Surrogate-model predictions

With estimated HSE06, we obtain for the nearest-neighbour configuration of substitutional Li on the Ga site and the C_As substitutional defect in zinc-blende GaAs (remark: shallow levels aren't counted) an energy of the 0/-1 transition above the valence band top of 0.09 eV. With ML-estimated HSE06, we obtain for a complex of magnesium substituting for gallium and interstitial copper in wurtzite GaN in P63mc a binding energy for Mg_Ga(-1) + Cu_i(+2) → Mg_Ga–Cu_i(+1) of 1.43 eV. With ML-estimated HSE06, we obtain for a single Zn atom replacing Si immediately neighbouring Ti occupying one Si site in beta-Si3N4 a binding energy associated with Ti_Si(-1) + Zn_Si(-2) → Ti_Si–Zn_Si(-3) of -1.07 eV. Calculations on the nearest-neighbour pair of a vacant Zr site and a vacancy left by a missing Hf atom in HfZrO4 in Pc (an ordered alloy) with estimated HSE06 (remark: shallow levels aren't counted) yield a -6/-8 charge-state transition energy above the VBM of 2.55 eV.